Estimated by a model fitted to DFT

AlN, migration of the $\mathrm{Mn_{Al}}$–$\mathrm{v_{Al}}$ pair, charge state -2 by surrogate HSE06 → migration barrier 2.61 eV
SZn in F$\bar{4}$3m, no. 216, diffusion of interstitial zirconium, zinc-blende, charge state +4 by ML-predicted r2SCAN → migration barrier 1.93 eV
O$_2$Sn in P4$_2$/mnm, no. 136, diffusion of interstitial zirconium, rutile, charge state +3 by ML-r2SCAN → migration barrier 1.17 eV
As$_2$GaIn in P$\bar{4}$m2, no. 115, diffusion of interstitial chromium, ordered zinc-blende, charge state 0 by ML-predicted r2SCAN → migration barrier 0.34 eV
CaF$_2$ in Fm$\bar{3}$m, no. 225, diffusion of interstitial antimony, fluorite-type, charge state +5 by ML-HSE06 → migration barrier 3.01 eV
FOY in R$\bar{3}$m, no. 166, diffusion of interstitial tantalum, rhombohedral, charge state +5 by ML-estimated r2SCAN → migration barrier 2.57 eV
SiC in P63mc, Cu migration by the interstitial mechanism, 4H, charge +2 by surrogate HSE06 → migration barrier 1.77 eV
La$_2$O$_3$ in P$\bar{3}$m1, no. 164, migration of the $\mathrm{C_{O}}$–$\mathrm{v_{O}}$ pair, hexagonal, charge state +2 by estimated r2SCAN → migration barrier 0.98 eV